Estimates, from a fitted model

# ML-estimated bulk modulus [GPa]; ML-estimated thermal conductivity k [W/(m K)]; ML-estimated modulus of rigidity [GPa]; ML-estimated atomic volume Ω [Å³]
Mg(BrO3)2 is 21.3, 2.2, 17.0, 14.64
ScAg2Sn is 87, 27, 30.8, 19.35
Na2Ca2MnNi5F20 is 75, 2.3, 32.5, 12.10
InCl3 is 13.4, 1.7, 7.8, 26.5
B0.8Al0.2H3 is 8.7, 4.7, 5.7, 10.03
Cu0.31Ni0.69 is 169, 130, 71, 11.15
FeNiPd is 178, 90, 65, 12.76
tetragonal ScAu3.88F0.12 (space group I4/m) is 141, 35, 43.7, 17.21
W3Sb6.3Te0.7 is 116, 3.3, 64, 22.3
NaMn3 is 50, 6.0, 31.1, 17.18
Nb3.89Ge0.11 is 180, 30, 36.9, 17.97
Nb2PbSi is 143, 17, 68, 18.44
YbAl is 52, 21, 32.5, 24.2
YbSc is 28.6, 14, 16.2, 32.0
Y0.9N0.1H2.9 is 70, 4.2, 46.0, 9.52
Ir4C5 is 270, 27, 106, 10.88
Ca2HfH2O5 is 80, 3.6, 44.9, 11.91
cubic ScGd (space group Pm-3m) is 45.3, 10, 26.5, 28.5
NiO3 is 82, 15, 60, 9.94
MgCr2Se4 is 74, 3.3, 27.4, 21.6
Ni2Mo3C0.37N0.63 is 343, 11, 136, 12.11
HfTa2 is 147, 19, 44.4, 19.73
Sb2Si is 53, 13, 27.6, 25.1
orthorhombic CuIrO3 (space group Pmma) is 198, 9, 55, 10.50